Neural-network predictions for possibly hypothetical materials (not simulated directly).

With ML-r2SCAN+rVV10, we obtain for RbCuSi2GeSe4S3 (P-1, #2) a predicted min. direct gap of 1.94 eV.
With ML-r2SCAN+U, we obtain for Zn7Ni8CoO16 (R-3m) a predicted min. direct gap of 2.18 eV.
With ML-HSE06 hybrid DFT, we obtain for Ni4Ge2P6Pd3O29 (Cmc21) a predicted min. direct gap of 2.32 eV.
With ML-r2SCAN+rVV10, we obtain for GeOSCl2 (P21/c, #14) a predicted min. direct gap of 3.55 eV.